| Formula | Space group | System | Functional | Remark | Result |
|---|---|---|---|---|---|
| InPb<sub>2</sub>S<sub>4</sub> | Cmmm, no. 65 | - | ML-r2SCAN+rVV10, from the Fermi surface | - | mean plasma frequency 3.3 eV |
| ThVN<sub>3</sub> | C2/c, no. 15 | neutral Vac<sub>N</sub> center, N-rich | ML-DFT (r2SCAN) | - | defect formation energy 2.8 eV |
| W3ReSn8 | Cmmm | (130) surface | an ML model of the study of adsorption in HSE06 (starting from r2SCAN's structures) | - | adsorption energy of Cl by HSE06 -1.3 eV |
| Ba<sub>2</sub>MgTe<sub>3</sub> | Pnma, no. 62 | - | ML-r2SCAN+rVV10 | - | energy of formation -1.8 eV per atom |
| Au<sub>5</sub>ZnSb | P4/mmm, no. 123 | - | ML-DFT (r2SCAN) | - | shear modulus 18 GPa |
| a-Ga<sub>0.05</sub>Ge<sub>0.42</sub>Te<sub>0.53</sub> | - | - | ML-r2SCAN+rVV10 | a learned potential made the glass | density 5.5 g/cm³ |
| junction between LaAl<sub>x</sub>Y<sub>1−x</sub>O<sub>3</sub> (x = 0.25) and PbHfO<sub>3</sub> on YInO<sub>3</sub>(001) | - | - | an ML model of a dielectric-dependent hybrid + spin-orbit coupling | this method failed a lab check | hole barrier from the first layer into the second -0.8 eV |
| HfTiSn<sub>3</sub>O<sub>10</sub> | Cm, no. 8 | - | ML-DFT (r2SCAN) | - | energy of formation -2.5 eV per atom |